Ba10Gd2Y3Tl5S25 (Cmc21) by ML-HSE → estimated bandgap energy 1.97 eV
orthorhombic Th2Ba3O7 (Fmm2, No. 42) by ML-GW (G0W0 from r2SCAN) → estimated bandgap energy 5.29 eV
C14H11IN2S (P-1) by ML-DD-r2SCANH with spin-orbit coupling → estimated bandgap energy 4.26 eV
triclinic Ag6Mn3Ge3Te8Se4 (P1, No. 1) by ML-HSE → estimated bandgap energy 1.03 eV
monoclinic Rb6IBr5 (C2/m, No. 12) by ML-HSE → estimated bandgap energy 5.22 eV
hexagonal V2Ba3S7 (P63, No. 173) by ML-HSE06 with spin-orbit coupling → estimated bandgap energy 1.56 eV
orthorhombic Cu2SiS3 (Imm2, No. 44) by ML-HSE → estimated bandgap energy 1.16 eV
Ca2Hf3Si2N8 (Pnma) by ML-DD-RSH-CAM with spin-orbit coupling → estimated bandgap energy 2.94 eV
monoclinic Ru4BiCaO7 (Cc, No. 9) by ML-HSE → estimated bandgap energy 0.41 eV
trigonal MoAlAcO6 (P312, No. 149) by ML-HSE → estimated bandgap energy 3.47 eV
orthorhombic GaIn2FeO6 (Pmma, No. 51) by ML-HSE → estimated bandgap energy 3.04 eV
trigonal FeAgTeO6 (P-31c, No. 163) by ML-HSE → estimated bandgap energy 0.67 eV
orthorhombic TiCa7N6 (Pbcn, No. 60) by ML-HSE → estimated bandgap energy 2.85 eV
RbBa3Cr6FeTe14 (Cm) by ML-HSE06+D3 → estimated bandgap energy 0.04 eV
monoclinic Zn15SrS16 (Pc, No. 7) by an ML model of an optimally tuned hybrid with spin-orbit coupling → estimated bandgap energy 3.79 eV
triclinic FeGe12Co16P3 (P1, No. 1) by an ML model of an optimally tuned hybrid with spin-orbit coupling → estimated bandgap energy 0.53 eV
monoclinic CoBe15O16 (P21/c, No. 14) by ML-HSE → estimated bandgap energy 4.98 eV
tetragonal Zn2CO4 (I-42d, No. 122) by ML-GW (G0W0 from r2SCAN) → estimated bandgap energy 5.97 eV
monoclinic ScBe3Al2AsPbO10 (Pm, No. 6) by ML-HSE → estimated bandgap energy 4.18 eV
hexagonal Ag2Ta3HSe3S3 (P63/mcm, No. 193) by ML-HSE → estimated bandgap energy 0.12 eV
CdZn2AsI3 (Pm) by ML-HSE → estimated bandgap energy 2.18 eV
SiGeMo2Se8 (P-3m1) by ML-HSE → estimated bandgap energy 0.38 eV
monoclinic CoH2Cl2 (C2/m, No. 12) by ML-HSE → estimated bandgap energy 4.24 eV
LiBe2AlS4 (Pmn21) by ML-HSE → estimated bandgap energy 4.78 eV